None of the values below was calculated or measured; each is a machine-learned estimate of what the named method would yield. Some random noise has been added.

In the ML-predicted HSE06 description of a pair of adjacent defects in Al2O3 (R-3c) comprising a single Ta interstitial and the Sc interstitial, the neutral-state binding energy is 1.0 eV.
Here the neutral-pair binding energy for the Hf monovacancy next to the Hf monovacancy in HfSiO4 is given by ML-predicted HSE06 as 1.53 eV.
ML-predicted HSE06 puts the complex binding energy (sum of the two neutral formation energies minus that of the neutral pair) for a vacant O site and Au occupying one Mg site in adjacent positions in the MgO lattice at 6.45 eV.
In the ML-predicted HSE06 description of CdTe containing the As_Te substitutional defect and As occupying one Te site as nearest neighbours, the binding energy (drop in energy from two distant neutral defects to one neutral pair) is about 0.41 eV.
Our ML-predicted HSE06 estimate of the binding energy (cost of moving the two defects far apart, all species neutral) for ZnO with one Mn atom in an interstitial position sitting right next to a single P atom replacing O is about 2.59 eV.
ML-predicted HSE06 puts the pairing energy (isolated neutral defects minus neutral pair, positive if bound) for a defect pair in zinc-blende GaAs with interstitial C next to the C_As substitutional defect at 3.0 eV.
Entry for one C atom in place of a host Te atom and one Cl atom in an interstitial position in adjacent positions in the ZnTe lattice: ML-predicted HSE06 complex binding energy (sum of the two neutral formation energies minus that of the neutral pair) = about 1.8 eV.
[ML-predicted HSE06] The neutral-state binding energy for the Au-on-Ga substitution and Li at a site normally held by In side by side in InGaAs2 (P-4m2) is 0.0 eV.
